Surrogate-model predictions for known or invented materials.

We ran ML-r2SCAN+rVV10 with HSE06 band edges on the Ge self-interstitial (Ge<sub>i</sub>) in Tl<sub>4</sub>Ga<sub>6</sub>Ge<sub>5</sub>Se<sub>5</sub> in No. 156 (at the chemical potential limit most favorable to the defect) (remark: further charges may be stable) and found that its formation energy with the Fermi level at midgap is 2.04 eV.

We ran ML-r2SCAN meta-GGA on Co<sub>4</sub>GaSn<sub>2</sub> in No. 194 and found that its ΔE<sub>f</sub> is 0.06 eV per atom.

When amorphous copper-iron alloy (66 at.% Cu and 34 at.% Fe) is calculated with ML-r2SCAN meta-GGA (remark: a learned potential made the glass), the density (d) is 8.45 g/cm^3.

We ran an ML model of the study of adsorption in HSE06+D4 (starting from r2SCAN's structures) on the (021) facet of YNi<sub>2</sub>Pd<sub>2</sub>Al in No. 65 and found that its energy change on oxygen adsorption using the HSE06 hybrid functional with Grimme's D4 dispersion is -1.51 eV.